Estimated by a model fitted to DFT

ML-predicted HSE06 hybrid DFT predicts that a vacancy of O next to interstitial Cr in anatase TiO2 (I41/amd) has a binding energy (positive if they attract) (Fermi level at mid-gap) of -0.32 eV.

estimated HSE06 hybrid DFT predicts that interstitial Co next to interstitial Co in wurtzite BeO (P63mc) has a binding energy (positive if they attract) (Fermi level at the valence band's top) of -3.72 eV.

surrogate HSE06 hybrid DFT predicts that In on Ga's site next to Na on Ga's site in zinc-blende GaP (F-43m) has a binding energy (positive if they attract) (between neutral defects) of 0.1 eV.

surrogate HSE06 hybrid DFT predicts that interstitial C next to a Si-for-O substitution in beta-Ga2O3 has a binding energy (positive if they attract) (Fermi level at mid-gap) of 0.61 eV.

ML-estimated HSE06 hybrid DFT gives interstitial Mn next to a Re-for-Al substitution in AlN a binding energy (positive if they attract) (between neutral defects) of 1.21 eV.

estimated HSE06 hybrid DFT predicts that interstitial vanadium next to a P-for-Hf substitution in m-HfO2 has a binding energy (positive if they attract) (Fermi level at the conduction band's bottom) of 1.6 eV.

ML-HSE06 hybrid DFT predicts that interstitial H next to Re at a substitutional site in Si has a binding energy (positive if they attract) (Re_Si(+1) + H_i(0) → Re_Si–H_i(+1)) of 1.65 eV.

surrogate HSE06 hybrid DFT gives P at a substitutional site next to Cl at a substitutional site in Ge a binding energy (positive if they attract) (Cl_Ge(+1) + P_Ge(+1) → Cl_Ge–P_Ge(+2)) of 0.77 eV.

ML-predicted HSE06 hybrid DFT gives interstitial H next to a Ga-for-Si substitution in beta-Si3N4 a binding energy (positive if they attract) (Fermi level at the valence band's top) of 0.44 eV.

ML-HSE06 hybrid DFT gives a Sr-for-La substitution next to a Mo-for-La substitution in hexagonal La2O3 (P-3m1) a binding energy (positive if they attract) (between neutral defects) of 3.64 eV.

ML-HSE06 hybrid DFT gives a Sb-for-W substitution next to a Re-for-W substitution in 2H-WS2 (P63/mmc) a binding energy (positive if they attract) (Re_W(+1) + Sb_W(-1) → Re_W–Sb_W(0)) of 0.41 eV.

ML-HSE06 hybrid DFT gives interstitial K next to an Al-for-Hf substitution in ordered Hf0.5Zr0.5O2 (Pc) (atomically ordered alloy) a binding energy (positive if they attract) (Al_Hf(-1) + K_i(-1) → Al_Hf–K_i(-2)) of 0.39 eV.

estimated HSE06 hybrid DFT predicts that a C-for-P substitution next to a B-for-In substitution in InP has a binding energy (positive if they attract) (B_In(0) + C_P(-1) + 3 h⁺ → B_In–C_P(+2)) of -0.1 eV.

estimated HSE06 hybrid DFT predicts that an O vacancy next to an Ag-for-Sc substitution in cubic Sc2O3 (Ia-3) has a binding energy (positive if they attract) (Ag_Sc(-2) + v_O(0) → Ag_Sc–v_O(-2)) of 1.11 eV.

ML-estimated HSE06 hybrid DFT predicts that a Zr-for-In substitution next to a Be-for-In substitution in bixbyite In2O3 has a binding energy (positive if they attract) (Fermi level at mid-gap) of 0.52 eV.

estimated HSE06 hybrid DFT predicts that interstitial vanadium next to interstitial Cu in BN (F-43m) has a binding energy (positive if they attract) (Cu_i(+2) + vanadium_i(+2) → Cu_i–vanadium_i(+4)) of -1.36 eV.

ML-predicted HSE06 hybrid DFT gives interstitial K next to S at a substitutional site in diamond (C) a binding energy (positive if they attract) (S_C(0) + K_i(+1) → S_C–K_i(+1)) of 0.78 eV.

ML-HSE06 hybrid DFT predicts that a Se-for-O substitution next to a Mg-for-Y substitution in bixbyite Y2O3 has a binding energy (positive if they attract) (Fermi level at mid-gap) of 0.79 eV.

estimated HSE06 hybrid DFT gives an As vacancy next to an Al-for-Ga substitution in CuAu-type In0.5Ga0.5As (atomically ordered alloy) a binding energy (positive if they attract) (Fermi level at the conduction band's bottom) of 0.06 eV.

estimated HSE06 hybrid DFT predicts that a Se-for-S substitution next to a Hf-for-Mo substitution in 2H-MoS2 (P63/mmc) has a binding energy (positive if they attract) (Hf_Mo(-2) + Se_S(0) → Hf_Mo–Se_S(-2)) of -0.01 eV.

estimated HSE06 hybrid DFT predicts that Cl on O's site next to Sn on Al's site in alpha-Al2O3 (R-3c) has a binding energy (positive if they attract) (Cl_O(+1) + Sn_Al(-1) → Cl_O–Sn_Al(0)) of 0.99 eV.

estimated HSE06 hybrid DFT predicts that a K-for-Ga substitution next to Ga on the As site in GaAs has a binding energy (positive if they attract) (Ga_As(+1) + K_Ga(0) + h⁺ → Ga_As–K_Ga(+2)) of 1.4 eV.

ML-estimated HSE06 hybrid DFT gives interstitial Cr next to a La-for-Al substitution in AlAs a binding energy (positive if they attract) (La_Al(0) + Cr_i(0) → La_Al–Cr_i(0)) of 0.25 eV.

ML-estimated HSE06 hybrid DFT gives a Mg-for-Si substitution next to a B-for-C substitution in 4H-SiC a binding energy (positive if they attract) (B_C(-1) + Mg_Si(-1) → B_C–Mg_Si(-2)) of 0.07 eV.